Machine-learning estimates, not calculations

Q: What does ML-predicted r2SCAN+rVV10 give for Nb(110) on a LaCuO3(11-20) substrate?
A: The work of separation is 5.77 J/m².

Q: What does ML-predicted r2SCAN+rVV10 give for SiO2(110) (I-42d) on a BeSe(110) substrate?
A: The work of separation is 1.62 J/m².

Task: estimate the ML-predicted r2SCAN+rVV10 result for Cmcm CaAg(111) on P212121 BaGeO3(001) (remark: this method failed a lab check: work of separation).
Answer: work of separation 1.05 J/m²

Task: estimate the ML-predicted r2SCAN+rVV10 result for PrMg2(100) on a GdSb(100) substrate.
Answer: work of separation 2.01 J/m²

Q: What does ML-predicted r2SCAN+rVV10 give for TbTe(100) on a Co2MnGa(110) substrate?
A: The work of separation is 1.84 J/m².

Task: estimate the ML-predicted r2SCAN+rVV10 result for Cu(110) on a Pd3Sn(110) substrate.
Answer: work of separation 3.18 J/m²

Q: What does ML-predicted r2SCAN+rVV10 give for Sr2GeSe4(100) on a LiAlGe(110) substrate?
A: The work of separation is 0.68 J/m².

Task: estimate the ML-predicted r2SCAN+rVV10 result for Pm-3m AuZn(100) on Fm-3m Co2FeAl(100).
Answer: work of separation 3.81 J/m²

Q: What does ML-predicted r2SCAN+rVV10 give for Cr2AlC(10-10) on a ScAl3(110) substrate?
A: The work of separation is 2.36 J/m².

Task: estimate the ML-predicted r2SCAN+rVV10 result for LuRh2(111) on a TaB2(0001) substrate.
Answer: work of separation 5.59 J/m²

Task: estimate the ML-predicted r2SCAN+rVV10 result for Cu3Sn(001) on a NaN3(01-12) substrate (remark: this method failed a lab check: work of separation).
Answer: work of separation 0.37 J/m²

Q: What does ML-predicted r2SCAN+rVV10 give for NbC(100) on a Sn(110) substrate?
A: The work of separation is 1.21 J/m².